Approximate values: calculated results with some random noise added.

Our approximate DFT-HSE06 estimate of the binding energy (positive if they attract) (between neutral defects) for a defect pair of an aluminum atom occupying a zinc lattice site and an aluminum atom occupying a zinc lattice site in indium gallium zinc oxide (InGaZnO4) (P2/m, chemically ordered alloy) is -0.3 eV.
We report the approximate DFT-HSE06 segregation energy (from the interior of AlN) for interfacial Mg occupying Al or Ga lattice sites in the AlN/GaN(0001) heterostructure (2.85 x 10^14 cm^-2) as about -0.28 eV.
Approximate DFT-HSE06 predicts the migration barrier (in all three dimensions) for Ta(i) diffusion in zinc-blende ZnTe (singly positive, unpaired electrons: 2) (remark: The search reached its limit of time before it had tried every likely hop, so a lower path is likelier than usual) to be 1.1 eV.
At the approximate HSE06 with spin–orbit coupling level, the electron barrier from the first layer into the second for the interface of Hg0.25Mg0.75Se0.8125Te0.1875 with Hg0.125Zn0.875Se0.1875Te0.8125, coherently strained to (001)-oriented GaSb is about 0.47 eV.
The approximate DFT-HSE06 number for the metastable transition level above valence band (+1/0) of C on P's site next to Mg on In's site in zinc-blende InP (F-43m) is 0.66 eV.
In the case of the TiAl3(101)/BaS(100) interface (remark: this method failed a lab check: a barrier's change between two metals on one substrate), the hole barrier from approximate r²SCAN+rVV10 with HSE06 band edges is 2.65 eV.
Modelling a PtTeS/TeO2 heterobilayer (remark: this method failed a lab check: barrier for holes) with approximate r²SCAN+rVV10 with HSE06 band edges, one finds that the hole barrier from the lower sheet into the upper is about -0.5 eV.
The approximate DFT-HSE06 prediction for the metastable transition level below conduction band (+7/+6) of a defect pair of a lutetium atom occupying a hafnium lattice site and a sulfur atom occupying an oxygen lattice site in monoclinic hafnium(IV) oxide (P21/c) (remark: Lu_Hf–S_O(+7) may not be converged; a level of Lu_Hf–S_O may be missing) is about 4.2 eV.
Approximate r²SCAN (VASP, relaxed, k points: 4, spin orbit: False) shift of the electron barrier for the In-for-Si substitution at plane 3, site 4 (4-fold coordinated by Si) in a-Ti0.33Si0.67-on-Si contact sample 2: 0.31 eV.
Here the metastable transition level above valence band (+1/0) for a defect pair of a germanium atom occupying a lanthanum lattice site and interstitial oxygen in hexagonal lanthanum sesquioxide (P-3m1) is given by approximate DFT-HSE06 as 2.1 eV.
The hole barrier that approximate r²SCAN with HSE06 band edges assigns to the TaNi2/6H-SiC(000-1) metal-semiconductor junction (remark: this method failed its lab check) is about 1.8 eV.
We consider GaP on Si(001) with Bi incorporated on Si sites at the interface (1.69 x 10^14 cm^-2), for which the approximate DFT-r2SCAN energy relative to the main interface site (in place of Si, in the first atomic layer of Si) is 0.24 eV.
The approximate DFT-HSE06 number for the partition energy (inside In0.5Ga0.5P less inside GaAs) of interfacial Sc occupying Ga or In lattice sites in the In0.5Ga0.5P/GaAs(001) heterostructure (1.56 x 10^14 cm^-2) is -0.50 eV.
In the approximate DFT-HSE06 description of a defect pair of an arsenic atom occupying a silicon lattice site and hydrogen at an interstitial site in alpha-quartz silicon(IV) oxide, the metastable transition level above valence band (0/-1) is about 7.42 eV.
We consider AlAs0.875P0.125/Al0.875Ga0.125As on GaAs(001), for which the approximate HSE06 with spin–orbit coupling electron barrier from the first layer into the second is about 0.11 eV.
